Machine-learning estimates, not calculations

formula	theory	remark	ideal work of separation [J m-2]
film of hexagonal TaB2(0001) on monoclinic NbTe2(20-1)	estimated r²SCAN+rVV10	-	1.96
film of orthorhombic CuTe(001) on hexagonal AlN(0001)A	estimated r²SCAN+rVV10	this method failed a lab check: work of separation	0.26
film of hexagonal BeO(10-10) on tetragonal SrMoO4(001)	estimated r²SCAN+rVV10	-	0.68
P63/mmc RhTe(10-10) on I4/mmm Bi2O2Te(101)	estimated r²SCAN+rVV10	this method failed a lab check: work of separation	0.34
film of TaN(10-10) (P-6m2) on cubic GaAs(110)	estimated r²SCAN+rVV10	this method failed a lab check: work of separation	0.49
film of hexagonal Mg(0001) on cubic NbC(100)	estimated r²SCAN+rVV10	-	1.45
film of cubic SrS(100) on rhombohedral KErTe2(10-11)	estimated r²SCAN+rVV10	-	0.32
film of cubic ScB12(111) on hexagonal BN(0001)	estimated r²SCAN+rVV10	this method failed a lab check: work of separation	0.41
film of cubic TaIr3(100) on orthorhombic Sc2Se3(001)	estimated r²SCAN+rVV10	this method failed a lab check: work of separation	2
I4/mcm Mo5Si3(110) on R-3m Sb(01-15)	estimated r²SCAN+rVV10	-	2.27
film of hexagonal YSi2(10-10) on cubic BaZrO3(110)	estimated r²SCAN+rVV10	this method failed a lab check: work of separation	1.08
film of cubic Ta(110) on hexagonal LaZn5(11-21)	estimated r²SCAN+rVV10	-	3.12
film of hexagonal HfB2(10-11) on TiO2(110) (P4_2/mnm)	estimated r²SCAN+rVV10	this method failed a lab check: work of separation	1.54
film of orthorhombic CrB4(100) on rhombohedral LiCoO2(0001)	estimated r²SCAN+rVV10	this method failed a lab check: work of separation	2.26
Pnma ZrPtGe(100) on Pnma Bi2S3(100)	estimated r²SCAN+rVV10	this method failed a lab check: work of separation	2.62
film of orthorhombic GeSe(001) on cubic Na3OCl(110)	estimated r²SCAN+rVV10	-	0.72
film of orthorhombic Hf3AlN(001) on tetragonal SrCu2O2(100)	estimated r²SCAN+rVV10	this method failed a lab check: work of separation	2.31
film of rhombohedral Ga2O3(10-11) on tetragonal ZnCN2(100)	estimated r²SCAN+rVV10	-	0.99
P-3m1 HfTe2(0001) on Fdd2 Ba3P4(010)	estimated r²SCAN+rVV10	this method failed a lab check: work of separation	0.5
film of cubic Ag(111) on orthorhombic InVO4(001)	estimated r²SCAN+rVV10	this method failed a lab check: work of separation	1.45
Li(110) on WO3(001) (monoclinic tungsten trioxide structure)	estimated r²SCAN+rVV10	this method failed a lab check: a work of adhesion's change between two substrates	2.7
Pm-3m RuAl(110) on P-6m2 WC(10-10)	estimated r²SCAN+rVV10	-	5.1
film of hexagonal Nb3Se4(10-10) on tetragonal TiAl(101)	estimated r²SCAN+rVV10	-	1.9
film of hexagonal Ti2GaN(10-11) on cubic ZrCoBi(100)	estimated r²SCAN+rVV10	this method failed a lab check: work of separation	2.24